These calculated values have been blurred a little, so none is exact

monoclinic Ga2O3, complex of an O vacancy and a Si substitutional on Ga / approximate hybrid DFT (HSE06) / pairing energy (neutral defects, positive = bound) -1.11 eV